Values estimated by a neural network

La2Mo3O12 (lanthanum(III) molybdate) (space group No. 113) was studied in ML-r2SCAN, where its bulk modulus B equals 50.4 GPa.
NaBrO4·H2O (space group No. 15) was studied in ML-r2SCAN, where its bulk modulus B equals 19.7 GPa.
Within ML-r2SCAN+rVV10, Sr6CaCr2O9 (space group No. 162) is found to have a bulk modulus B of 107 GPa.
Ca2AuAl4Ge2 (space group No. 139) was studied in ML-r2SCAN, where its bulk modulus B equals 71 GPa.
Within ML-r2SCAN+rVV10, In16GeAs15 (space group No. 217) is found to have a bulk modulus B of 59 GPa.
TlSi7Sb14Te11 (space group No. 164) was studied in ML-r2SCAN, where its bulk modulus B equals 19.3 GPa.
GaBN2 (space group No. 33) was studied in ML-r2SCAN, where its bulk modulus B equals 265 GPa.
Within ML-r2SCAN+rVV10, Li3Si7AgSn2P12 (space group I222) is found to have a bulk modulus B of 63 GPa.
Within ML-r2SCAN, Ca6Ti2NiPbO12 (space group No. 10) is found to have a bulk modulus B of 130 GPa.
YScTe2Se2 (space group No. 2) was studied in ML-r2SCAN, where its bulk modulus B equals 42.4 GPa.
BiZnInF6 (space group P312) was studied in ML-r2SCAN, where its bulk modulus B equals 28.2 GPa.
C22H34AuN2O20Zn (space group No. 2) was studied in ML-r2SCAN+U+rVV10, where its bulk modulus B equals 22.0 GPa.
Within ML-r2SCAN, Ca5Cu4Al (space group No. 123) is found to have a bulk modulus B of 40.8 GPa.
YNiRh (space group No. 74) was studied in ML-r2SCAN, where its bulk modulus B equals 149 GPa.
Within ML-r2SCAN, ZrNiGa (space group No. 62) is found to have a bulk modulus B of 148 GPa.
La2Mg6Zn3 (space group No. 30) was studied in ML-r2SCAN, where its bulk modulus B equals 44.7 GPa.